{"compound": "Cu2CdSnTe4 (001)/tetragonal ZrSe2 (110) heterointerface", "method": "ML-r²SCAN+rVV10 with HSE06 band edges", "valence offset (film less substrate) [eV]": 0.78}
{"compound": "BaB8W8O15", "space_group": "P-1, no. 2", "system": "300 K", "method": "ML-r2SCAN", "isotopically pure lattice thermal conductivity [W/(m K)]": 6.9}
{"compound": "ZrSe3 monolayer in contact with TaSe2", "method": "ML-r²SCAN+rVV10 with HSE06 band edges", "remark": "this method failed a lab check", "electron barrier [eV]": 0.90}
{"compound": "Sr3Te4", "space_group": "Cm, no. 8", "system": "tellurium–strontium anti-site defect pair, charge: 0", "method": "ML-r2SCAN", "energy to exchange two nearby atoms [eV]": 3.61}
{"compound": "La2Pd3PtSn2V2", "space_group": "Pm", "system": "(11-2) surface", "method": "ML-r2SCAN", "adsorption energy of C by r2SCAN [eV]": 2.37}
{"compound": "Ta12V9Fe2Cu", "space_group": "P-6, no. 174", "method": "ML-r2SCAN", "formation energy [eV/atom]": -0.01}
{"compound": "amorphous 60.2SnO2-13.6In2O3-14.8SiO2-11.4WO3 (mol%)", "method": "ML-r²SCAN+rVV10", "remark": "a learned potential made the glass", "Young's modulus [GPa]": 103}
{"compound": "RbPuO2(CO3)", "space_group": "P63/mmc", "method": "ML-r²SCAN and HSE06", "static dielectric constant": 6.45}
{"compound": "In2AlN3", "space_group": "Cc, no. 9", "method": "ML-r2SCAN", "mean electron effective mass [m_e]": 0.152}
{"compound": "Te-doped Ir at 600 K", "method": "ML-r2SCAN", "free energy of segregation to grain boundaries [eV]": -1.33}
{"compound": "Au (001)/GaPO4 (01−12) interface", "method": "ML-r²SCAN+rVV10", "remark": "this method failed a lab check", "work of separation [J/m²]": 0.59}
{"compound": "Sr2MgTeO6", "space_group": "C2/m, no. 12", "system": "indium atom occupying a magnesium lattice site", "method": "ML-r²SCAN with HSE06 band edges", "remark": "further charges may be stable", "transition level above valence band (0/-1) [eV]": 4.07}
{"compound": "Nb5Ge2", "space_group": "R-3m", "method": "ML-r²SCAN+rVV10", "estimated band gap [eV]": 0.00}
{"compound": "Ag2Cr3O9(SeO3)", "space_group": "P21/c", "method": "ML-r2SCAN", "hole mass [m_e]": 9.5}
{"compound": "amorphous 53SnO2-38.9SiO2-8.1In2O3 (mol%)", "method": "ML-r²SCAN+rVV10", "remark": "a learned potential made the glass", "formation energy [eV/atom]": -2.14}
{"compound": "Ca8Al2Bi", "space_group": "Immm, no. 71", "system": "(0 1 1) facet", "method": "ML-r2SCAN", "surface energy [J/m2]": 0.61}
{"compound": "Ag2MgP2S6", "space_group": "C2/c, no. 15", "method": "ML-r²SCAN and HSE06", "static dielectric constant": 8.8}
{"compound": "Rh2GaP", "space_group": "P21/c, no. 14", "method": "ML-r2SCAN", "bulk modulus [GPa]": 179}
{"compound": "CoNb2VTe8", "space_group": "R3m, no. 160", "method": "ML-r2SCAN", "estimated band gap [eV]": 0.00}
{"compound": "NaLiBeTe2", "space_group": "P3m1, no. 156", "method": "ML-r²SCAN+rVV10", "formation energy [eV/atom]": -0.80}
{"compound": "BaCrGe", "space_group": "P213, no. 198", "system": "(1 0 0) facet", "method": "ML-r²SCAN+rVV10", "work function [eV]": 2.74}
{"compound": "Al5Ni10Te6S4", "space_group": "Pnma", "method": "ML-r²SCAN+rVV10", "shear modulus [GPa]": 30.4}
{"compound": "β-W", "system": "isolated Mn impurity", "method": "ML-r2SCAN", "heat of solution from its element [eV]": 0.48}
{"compound": "MgIn4P4S", "space_group": "Fmm2, no. 42", "method": "ML-r2SCAN", "electronic permittivity by r2SCAN": 8.00}
{"compound": "RuTc3Si4", "space_group": "Im-3m", "system": "(100) surface", "method": "ML-r2SCAN", "work function [eV]": 4.53}
{"compound": "Pd(001) on Hf-ended SrHfO3(101) (orthorhombic perovskite structure)", "method": "ML-r²SCAN+rVV10 with HSE06 band edges", "electron barrier [eV]": 3.25}
{"compound": "Au (001)/Ta2O5 (110) interface", "method": "ML-r²SCAN+rVV10 with HSE06 band edges", "electron barrier [eV]": 2.53}
{"compound": "GaAsSb (75% Sb)/InAs, coherently strained to (001)-oriented In0.375Al0.625As", "method": "ML-HSE06 with spin–orbit coupling", "remark": "this method failed a lab check", "electron barrier from the first layer into the second [eV]": -0.84}
{"compound": "ZnV2O6", "space_group": "C2/c, no. 15", "method": "ML-r²SCAN+U", "bulk modulus [GPa]": 64}
{"compound": "SrFeVF6", "space_group": "P312", "method": "ML-r²SCAN+U", "mean electron effective mass [m_e]": 2.51}
{"compound": "Fe8NiRh3", "space_group": "P4/mmm, no. 123", "system": "(1 1 1) facet", "method": "ML-r2SCAN", "surface energy [J/m2]": 2.55}
{"compound": "Ag15Ta14O42", "space_group": "P-1, no. 2", "method": "ML-r2SCAN", "estimated band gap [eV]": 0.00}